{"formula": "Ca4Ga4B2O13", "sg": "Imm2", "xc": "ML-r2SCAN+U", "formation energy per atom [eV per atom]": -2.72}
{"formula": "Zr0.55Nb0.19La0.16Hf0.1O2.015 glass", "xc": "ML-r2SCAN meta-GGA", "remark": "a learned potential made the glass", "ε(0)": 23.7}
{"formula": "PdW on amorphous HfO2 with 2 O/nm² between them", "xc": "ML-r2SCAN meta-GGA", "remark": "a learned potential made the glass", "unrelaxed work of separation [J/m²]": 2.41}
{"formula": "tetragonal MgAs4 (100) on cubic ZrOS (110)", "xc": "ML-r2SCAN+rVV10 with HSE06 band edges", "hole barrier from MgAs4 into ZrOS [eV]": 2.05}
{"formula": "Cu2CoSe4", "sg": "Immm", "xc": "ML-r2SCAN meta-GGA", "bulk modulus B0 [GPa]": 84}
{"formula": "Nd-Zn-Al compound NdZnAl", "sg": "P-62m", "case": "(11-21) face", "xc": "ML-RPBE", "RPBE ΔE_ads(*H) [eV]": -0.68}
{"formula": "In0.1875Al0.125Ga0.6875As/MgS heterojunction on ZnSe(110)", "xc": "ML-HSE06+SOC", "remark": "this method failed a lab check", "electron barrier from In0.1875Al0.125Ga0.6875As into MgS [eV]": 0.53}
{"formula": "Hf2Ru3Ir3", "sg": "Pmmm", "xc": "ML-r2SCAN meta-GGA", "bulk resistivity at room temperature [μΩ cm]": 16.4}